Surrogate-model predictions

- Pd(001) on WO3(−101) (monoclinic tungsten trioxide structure): ML-r2SCAN+rVV10 (remark: this method failed a lab check: a work of adhesion's change between two substrates) separation work 0.65 J/m2
- cubic HfRu (100) on cubic zirconium carbide (100): ML-r2SCAN+rVV10 ideal work of separation (W_sep) 4.82 J/m2
- Pm-3m RuAl(111) on Pmn21 WTe2(001): ML-r2SCAN+rVV10 ideal work of separation (W_sep) 1.88 J/m2
- cubic tantalum nitride (100) on monoclinic Pd5B2 (201): ML-r2SCAN+rVV10 ideal work of separation (W_sep) 2.71 J/m2
- cubic cobalt (100) on cubic boron nitride (110): ML-r2SCAN+rVV10 (remark: this method failed a lab check: work of separation) ideal work of separation (W_sep) 2.61 J/m2
- hexagonal tungsten carbide (10-11) on trigonal tantalum hemicarbide (0001): ML-r2SCAN+rVV10 ideal work of separation (W_sep) 5.75 J/m2
- orthorhombic Cu3Al (100) on hexagonal ruthenium (10-10): ML-r2SCAN+rVV10 ideal work of separation (W_sep) 4.54 J/m2
- trigonal tantalum hemicarbide (10-10) on cubic FeNi3 (100): ML-r2SCAN+rVV10 ideal work of separation (W_sep) 5.7 J/m2